Surrogate-model predictions for possibly hypothetical materials (not first-principles results):

Within ML-r2SCAN+U, a neutral vacancy on the Hf sublattice in Ca2YAl3Hf2O12 (I4_1/acd) (under hafnium-rich conditions) is found to have an E_f of 16.49 eV.

Ti4ZnGaAs2 (titanium zinc gallium arsenide) (P-6m2) was studied in ML-r²SCAN, where its modulus of rigidity equals 67 GPa.

NaC2Se2 (P2_1) (at 300 kelvin) was studied in ML-r²SCAN, where its lattice thermal conductivity κ_pure of isotopically pure material equals 0.65 W m⁻¹ K⁻¹.

Ba4Hg12Te12Se3S (C2/c) was studied in ML-HSE06, where its estimated energy band gap equals 1.19 eV.

ordered Hf0.5Ti0.5O2 (P2/c) was studied in ML-r²SCAN, where its high-frequency dielectric constant ε∞ (r2SCAN) equals 5.45.

Within ML-r2SCAN+rVV10, 58.8GeO2–24.8Nb2O5–5.9La2O3–10.5SiO2 glass (mol%) (remark: a learned potential made the glass) is found to have an energy of formation of -2.44 eV/atom.

ZrCo6As4 (zirconium cobalt arsenide) (P-6m2) was studied in ML-PBEsol + spin-orbit coupling, where its electrical resistivity at 300 K equals 93 uOhm cm.

intermetallic LaAg3Pd5 (P4/mmm) was studied in ML-r²SCAN, where its heat of formation equals -0.37 eV/atom.